These notes report only estimates from a machine-learned model of what the named methods would give, not calculations or measurements. Some random noise has been added.

Estimated segregation energy per dopant atom for substitutional Se placed at the Mo2B-on-Si(001) interface (remark: an idealized interface) (ML-predicted r2SCAN): about -2.1 eV.
The entry for the amorphous Hf0.5Zr0.5O1.45N0.36/Si(001) interface with the Nb_i defect (remark: an idealized interface; a learned potential made the glass) records the ML-predicted r2SCAN segregation energy (negative when the best interface site is more stable than a site inside the semiconductor) as -1.93 eV.
For a system consisting of a single Mg atom replacing Si at the interface that Si(001) forms with Lu (hcp) (remark: an idealized interface), the ML-predicted r2SCAN segregation energy (dopant energy at the best interface site minus that inside the semiconductor) is about -2.5 eV.
With ML-predicted r2SCAN, the dopant segregation energy for Bi substituting for Si at the Si(001) face beneath a layer of AuAl2 (remark: an idealized interface) is -1.9 eV.
If ML-predicted r2SCAN is used for interstitial Mn at an interface site in the amorphous TaYO4/Si(001) stack (remark: an idealized interface; a learned potential made the glass), the resulting segregation energy (dopant energy at the best interface site minus that inside the semiconductor) is -0.3 eV.
In ML-predicted r2SCAN, the solute segregation energy (energy with the dopant at its preferred interface site less that with it in the semiconductor) associated with a substitutional In atom where Zr meets Ge(111) (remark: an idealized interface) is about -0.9 eV.
With the ML-predicted r2SCAN functional, the dopant segregation energy for an interstitial Zr atom at the interface between WNi4 and Si(110) (remark: an idealized interface) works out to -3.96 eV.
[ML-predicted r2SCAN] The interfacial segregation energy (energy at the preferred interface site, taking the semiconductor interior as zero) for interstitial vanadium at the buried interface of Nb3Ge-covered SiGe(110) (remark: an idealized interface) is -1.8 eV.
ML-predicted r2SCAN | the Sb_Si substitutional defect placed at the HfGe-on-Si(001) interface (remark: an idealized interface) | best-site segregation energy | -1.09 eV
Using ML-predicted r2SCAN, we find that the bulk-to-interface transfer energy (dopant energy at the best interface site minus that in the semiconductor) for one Ti atom in an interstitial position at the interface that Si(001) forms with amorphous Zr0.9Y0.1O1.95 (remark: an idealized interface; a learned potential made the glass) is 0.2 eV.
For a system consisting of Mo at an interstitial site at the plane of contact between amorphous Ti0.8Zr0.2O2 and Ge(001) (remark: an idealized interface; a learned potential made the glass), the ML-predicted r2SCAN segregation energy per dopant atom is -1.2 eV.
According to ML-predicted r2SCAN, the interface segregation energy (lowest-energy interface site minus semiconductor bulk site) for an interface between Sr5Ge3 (relaxed from COD 8101451) and Ge(110) containing S occupying one Ge site (remark: an idealized interface) equals -5.2 eV.
According to ML-predicted r2SCAN, the dopant segregation energy (positive if the dopant prefers the semiconductor interior to every interface site) for an interstitial H atom at the interface between ZrVSi and Si(001) (remark: an idealized interface) equals -1.5 eV.
Evaluating the interfacial segregation energy for an extra Ta atom between lattice sites sitting between the WSi2 film and the Ge(001) surface (remark: an idealized interface) with ML-predicted r2SCAN gives -3.5 eV.
For one Cr atom in an interstitial position at the interface between NbN and Si(001) (remark: an idealized interface), the ML-predicted r2SCAN interface segregation energy (lowest-energy interface site minus semiconductor bulk site) is about -2.4 eV.
Entry for B on a host lattice site located at the Si(110)/SrGe boundary (remark: an idealized interface): ML-predicted r2SCAN segregation energy per dopant atom = 0.0 eV.
